Estimates for ideal, clean interfaces

| formula | theory | remark | work of separation W_sep [J m⁻²] |
|---|---|---|---|
| rhombohedral LaCuO3(10-14) on an orthorhombic TaB(001) substrate | ML-estimated r²SCAN+rVV10 | - | 4.51 |
| cubic TaN(100) on a cubic CuAu3(100) substrate | ML-estimated r²SCAN+rVV10 | - | 2.3 |
| cubic BaTe(100) on a HfO2(100) (Pca21) substrate | ML-estimated r²SCAN+rVV10 | - | 0.94 |
| orthorhombic SiS2(100) on a rhombohedral Cr2O3(01-12) substrate | ML-estimated r²SCAN+rVV10 | - | 0.3 |
| tetragonal TiAl(101) on a cubic RbF(100) substrate | ML-estimated r²SCAN+rVV10 | this method failed a lab check: work of separation | 0.61 |
| cubic LaPd3(111) on a cubic Cu2O(111) substrate | ML-estimated r²SCAN+rVV10 | this method failed a lab check: work of separation | 2.45 |
| Pm-3m CoGa(111) on Pnma Sr2Si(100) | ML-estimated r²SCAN+rVV10 | this method failed a lab check: work of separation | 2.13 |
| cubic TmN(100) on a cubic Rb2O(100) substrate | ML-estimated r²SCAN+rVV10 | - | 0.33 |